Rb2CaThS4 in P2/m by ML-r2SCAN+rVV10 -> hole mass 1.42 m_e
hexagonal ZnO(101̄0) on rhombohedral KLaTe₂(101̄4) by ML-r2SCAN+rVV10 (remark: this method failed a lab check) -> work of separation 0.99 J/m²
Sr₂GdFeSe₃O₁₁ in P1̄ by ML-HSE06 -> estimated band gap 3.74 eV
WMn₈Ru₃ in P3m1, neutral Ru-site vacancy, Ru-rich limit by ML-r2SCAN -> defect formation energy 2.04 eV